Machine-learning estimates for known or invented materials (not calculations)

[ML-r2SCAN+rVV10 with HSE06 band edges] Ti3C2Cl2 contact to 1L WS2 (remark: this method failed a lab check): electron barrier = 0.8 eV
[ML-r2SCAN+U] Co3Cu2O5 (space group No. 160), neutral oxygen vacancy, O-rich: formation energy = 3.3 eV
[ML-DFT (r2SCAN)] crystalline Mo3WN4 gate on amorphous ZrO2, with 2 O/nm² at the interface (remark: a learned potential made the glass; this method failed a lab check): effective work function = 4.3 eV
[ML-DFT (r2SCAN)] BaGaSn (space group No. 194): resistivity at 300 K = 91 μΩ cm
[ML-DFT (r2SCAN)] As2Cu5LiS8 (space group No. 6) (remark: without LO-TO splitting): highest zone-center phonon frequency = 405 cm⁻¹
[ML-r2SCAN with HSE06 band edges] gallium(III) phosphide (space group No. 186), gallium-site zinc (remark: further charges may be stable): transition level above valence band (0/-1) = 0.0 eV
[ML-DFT (r2SCAN)] amorphous silicon yttrium tantalum oxide (Y/(Si+Y+Ta) = 0.35, Ta/(Si+Y+Ta) = 0.05) (remark: a learned potential made the glass): formation energy = -3.2 eV/atom
[ML-HSE06 on a learned potential's paths] Co2O6SbTa (space group No. 4), tantalum hopping between interstitial positions, ion charge: 2, path: the easiest: migration barrier = 1.7 eV
[ML-DFT (r2SCAN)] Lu3NZn (space group No. 221): mean linear thermal expansion at 300 K = 9 ppm/K
[an ML model of a learned potential] amorphous Ge–Si–As–Se (6 at.% Ge, 6 at.% Si, 16 at.% As and 72 at.% Se): density = 3.9 g/cm³
[an ML model of a dielectric-dependent hybrid+SOC] β-In0.25Al0.75GaO3–β-Ga0.75Al1.25O3 heterointerface, pseudomorphic on β-AlIn0.25Ga0.75O3(−201) (remark: this method failed a lab check): hole barrier from the first layer into the second = 0.4 eV
[ML-hybrid DFT (HSE06)] C26H24Br2CoN4O8 (space group No. 2): estimated band gap = 3.4 eV
[ML-DFT (r2SCAN)] AgHfInS3 (space group No. 63): mean lattice thermal conductivity with one isotope of each element at 300 K by the Boltzmann equation in r2SCAN = 0.9 W/(m K)
[ML-DFT (r2SCAN)] amorphous tantalum silicon oxide (Si/(Ta+Si) = 0.49) (remark: a learned potential made the glass): estimated gap with tail states = 4.0 eV
[ML-DFT (r2SCAN)] BHg3Pt8 (space group No. 8): shear modulus = 38 GPa
[ML-r2SCAN+rVV10] In(101) on PtSi(111) (MnP structure) (remark: this method failed a lab check): work of separation = 1.7 J/m²
[ML-r2SCAN+rVV10] Ni(100) (Fm-3m) with a Mo2C(010) (Pbcn) overlayer (remark: this method failed a lab check): work of separation = 4.8 J/m²
[ML-DFT (r2SCAN)] Hf3N4Sn4Ta9 (010) surface (space group No. 63): work function = 4.6 eV
[ML-DFT (r2SCAN)] amorphous hafnium silicon tantalum oxide (Si/(Hf+Si+Ta) = 0.14, Ta/(Hf+Si+Ta) = 0.1) (remark: a learned potential made the glass): static dielectric constant = 16
[ML-r2SCAN with HSE06 band edges] β-Ga2O3(001) with a Nb5Si3 overlayer (remark: this method failed a lab check): electron barrier = 0.3 eV
[ML-DFT (r2SCAN)] sodium aurate (131) surface (space group No. 63), from the bulk band edges: ionization potential = 5.7 eV
[ML-DFT (r2SCAN)] Cl10HfW3 (space group No. 58): electronic permittivity by r2SCAN = 3.7
[ML-DFT (r2SCAN)] AgHC2S2 (10-1) surface (space group No. 14): adsorption energy of COOH by r2SCAN = 0.1 eV
[ML-r2SCAN+rVV10 with HSE06 band edges] monolayer BiOCl on RuO2(110) (remark: this method failed a lab check): electron barrier = 0.5 eV